Estimates for ideal, clean interfaces

## Fm-3m Cu(111) on I4/m Zr5Te4(110)
estimated r2SCAN+rVV10 results
work of interfacial separation: 1.58 J/m^2

## film of cubic Cu3Au(100) on pyrochlore Bi2Ru2O7(100)
estimated r2SCAN+rVV10 results
work of interfacial separation: 1.73 J/m^2

## Au(111) bonded to Ti-terminated Ti2GaC(0001) (211 MAX type)
estimated r2SCAN+rVV10 results
remark: this method has passed no lab check, and failed one on pairs that react
work of separation (WoS): 4.23 J/m^2

## film of tetragonal Ti5Se4(110) on hexagonal Hf2S(10-12)
estimated r2SCAN+rVV10 results
work of interfacial separation: 2.29 J/m^2

## film of tetragonal Ba2ZnN2(101) on tetragonal PtS(100)
estimated r2SCAN+rVV10 results
work of interfacial separation: 1.78 J/m^2

## film of tetragonal MnPd(110) on cubic HfW2(110)
estimated r2SCAN+rVV10 results
work of interfacial separation: 4.04 J/m^2

## film of cubic YB12(110) on TiSi2(010) (Cmcm)
estimated r2SCAN+rVV10 results
work of interfacial separation: 3.62 J/m^2

## film of cubic ZrRu(111) on rhombohedral Bi(0001)
estimated r2SCAN+rVV10 results
work of interfacial separation: 2.55 J/m^2

## film of cubic Ca3SnO(100) on cubic LaP(100)
estimated r2SCAN+rVV10 results
work of interfacial separation: 0.91 J/m^2

## film of rock-salt HoN(100) on tetragonal BaO2(001)
estimated r2SCAN+rVV10 results
work of interfacial separation: 1.08 J/m^2

## film of tetragonal KInTe2(110) on tetragonal Pb2ZrTiO6(100) [perovskite (110)]
estimated r2SCAN+rVV10 results
work of interfacial separation: 0.7 J/m^2

## film of cubic CoSi2(111) on hexagonal Li3P(0001)
estimated r2SCAN+rVV10 results
remark: this method failed a lab check: work of separation
work of interfacial separation: 0.92 J/m^2

## R-3m PtCoO2(0001) on R-3m Ba3As2O8(0001)
estimated r2SCAN+rVV10 results
remark: this method failed a lab check: work of separation
work of interfacial separation: 1.3 J/m^2

## film of tetragonal W5Si3(110) on zinc-blende AlSb(110)
estimated r2SCAN+rVV10 results
remark: this method failed a lab check: work of separation
work of interfacial separation: 2.29 J/m^2

## Imm2 Cu2SnTe3(010) on Fm-3m BaF2(110)
estimated r2SCAN+rVV10 results
remark: this method failed a lab check: work of separation
work of interfacial separation: 0.42 J/m^2

## film of orthorhombic Ru4Si3(001) on tetragonal AgGaS2(110)
estimated r2SCAN+rVV10 results
remark: this method failed a lab check: work of separation
work of interfacial separation: 1.81 J/m^2

## film of tetragonal WSi2(101) on hexagonal NdGa2(10-12)
estimated r2SCAN+rVV10 results
work of interfacial separation: 2.59 J/m^2

## P-4m2 Ga2AsP(100) [zincblende (110)] on F-43m BAs(110)
estimated r2SCAN+rVV10 results
work of interfacial separation: 1.23 J/m^2

## film of orthorhombic Ca2SnO4(101) on rhombohedral KLaO2(0001)
estimated r2SCAN+rVV10 results
work of interfacial separation: 0.45 J/m^2

## film of rock-salt MgO(100) on trigonal CaMg2As2(10-11)
estimated r2SCAN+rVV10 results
work of interfacial separation: 0.52 J/m^2

## film of hexagonal MoSe2(0001) on cubic Cs2TeCl6(111)
estimated r2SCAN+rVV10 results
work of interfacial separation: 0.24 J/m^2

## Pm-3m LiTl(110) on Fm-3m DyH2(110)
estimated r2SCAN+rVV10 results
work of interfacial separation: 1.02 J/m^2

## film of rock-salt PaN(100) on cubic ZrRh3(100)
estimated r2SCAN+rVV10 results
work of interfacial separation: 4.52 J/m^2

## film of perovskite Ti3AlC(100) on tetragonal Ba3In2O6(001)
estimated r2SCAN+rVV10 results
remark: this method failed a lab check: work of separation
work of interfacial separation: 2.22 J/m^2